Within ML-DD-RSH-CAM, nitrogen incorporated on the oxygen sublattice (N$_{O}$) in O$_6$SnSrTe (P312, No. 149) (remark: further charges may be stable) is found to have a charge-state transition level (0/+) referenced to the VBM of 2.7 eV. Within ML-r2SCAN+rVV10, Na(110) on HfC(110) (rock salt structure) (remark: this method failed a lab check) is found to have an interfacial cleavage energy of 1.8 J/m^2. AlFeLi$_2$Mg$_4$O$_8$ (Cc, No. 9) was studied in ML-r2SCAN+U, where its G-modulus equals 90 GPa. Within ML-r2SCAN+rVV10, the AlGeHf$_3$LaNP(110) surface (P1, No. 1) is found to have a work function φ of 3.4 eV. AuCoInNb (F-43m, No. 216) was studied in ML-r²SCAN, where its plasma frequency ω$_p$ equals 2.2 eV. a-(BaO)$_{0.534}$(SiO$_2$)$_{0.419}$(Al$_2$O$_3$)$_{0.047}$ was studied in ML-r2SCAN+rVV10 (remark: a learned potential made the glass), where its ρ equals 4.3 g/cm³. orthorhombic antiperovskite Ca$_3$AsN(110) on top of post-perovskite CaPtO$_3$(110) was studied in ML-r2SCAN+rVV10 with HSE06 band edges, where its barrier height for holes going from Ca$_3$AsN to CaPtO$_3$ equals 1.1 eV. Pt3PdSi2 (Pmc21) was studied in ML-r²SCAN, where its plasma frequency ω$_p$ equals 3.5 eV. Within ML-r²SCAN, BaCa$_3$N$_8$S$_8$Si$_8$ (C2/c, No. 15) is found to have an electron effective mass m* of 1.4 m0. Within ML-r2SCAN+rVV10 with HSE06 band edges, the RuAl(110)–SiO$_2$(111) (α-cristobalite structure) interface is found to have an n-SBH of 4.5 eV. H$_2$S$_3$Si$_2$ (P-42$_1$c, No. 114) was studied in ML-HSE06, where its predicted band gap equals 4.3 eV. GdB$_6$/InAlP$_2$(110) was studied in ML-r2SCAN with HSE06 band edges (remark: this method failed a lab check; 4f levels left out), where its n-SBH equals 0.8 eV. lithium triniobate (LiNb$_3$O$_8$) (Cm, No. 8) was studied in ML-r2SCAN+U, where its E$_f$ equals -2.8 eV/atom. Within ML-r²SCAN, Sn2Nb2O7 (C2/c) is found to have a bulk modulus B of 62 GPa. Within ML-r²SCAN, N$_7$P$_3$Sr$_3$ (P2/c, No. 13) is found to have a hole effective mass m$_h$* of 1.7 m0. Within ML-r²SCAN, As$_2$Bi$_2$Ru (Ibam, No. 72) is found to have a bulk modulus B of 78 GPa. Within ML-HSE06, the Mn$_5$O$_8$(21-31) surface (R-3m, No. 166) (from the bulk band edges) is found to have a VBM depth below vacuum of 6.5 eV. O$_{36}$PtRa$_{12}$Sr$_5$U$_6$ (P-1, No. 2) was studied in ML-HSE06, where its predicted band gap equals 3.0 eV. Within ML-r2SCAN+rVV10 with HSE06 band edges, I4/mcm W5Si3(100) on Fm-3m MgSe(100) (remark: this method failed a lab check) is found to have an n-SBH of 0.7 eV. Within ML-r2SCAN+rVV10, bilayer ZrC4O2H4Cl2 (remark: this method failed a lab check) is found to have a reversible work of separation per unit interface area of 0.23 J/m^2. IrMnPd$_6$ (Fm-3m, No. 225) was studied in ML-r²SCAN, where its E$_f$ equals -0.1 eV/atom. Within ML-r2SCAN+rVV10, the In(101)–RuO$_2$(101) (rutile type) interface (remark: this method failed a lab check) is found to have an interfacial cleavage energy of 1.7 J/m^2. Within ML-r2SCAN on a learned potential's paths, V$_{Ir}$ migration in Ge$_4$IrPt (P-6m2, No. 187) (path: the easiest) is found to have a migration barrier E$_m$ of 2.4 eV. Within ML-HSE06, the (010) surface of HgZnSe2 (Pna21) (from the bulk band edges) is found to have a VBM depth below vacuum of 6.0 eV. Within ML-r²SCAN, the (01-12) surface of NaSnCl3 (R3c) is found to have a surface energy of 0.1 J/m^2. the Sb$_2$Si(110) surface (Pa-3, No. 205) was studied in ML-r²SCAN, where its work function φ equals 4.5 eV. the In$_2$N$_3$Ti$_5$(11-20) surface (R-3m, No. 166) was studied in ML-RPBE, where its *OH adsorption energy ΔE from RPBE equals -1.8 eV. Within ML-r²SCAN, the (001) surface of SrMgF4 (Cmcm) is found to have a surface energy of 0.6 J/m^2. Within an ML model of the study of adsorption in HSE06 (starting from r2SCAN+rVV10's structures), the (101) surface of Na2Ga2S3Se (C2) is found to have a CO adsorption energy (HSE06) of -0.3 eV. Within ML-HSE06, FrCl·H$_2$O (Pnma, No. 62) is found to have an ε$_∞$ of 2.4. Within ML-r2SCAN+rVV10 with HSE06 band edges, 1L-BiOI on a V(110) electrode (remark: this method failed a lab check) is found to have an n-SBH of -0.6 eV. BMoRe$_2$ (Cmcm, No. 63) was studied in ML-r²SCAN, where its G-modulus equals 191 GPa.